Se23Sn43Te34 glass by ML-r2SCAN+rVV10 (remark: a learned potential made the glass) -> density ρ 5.71 g cm⁻³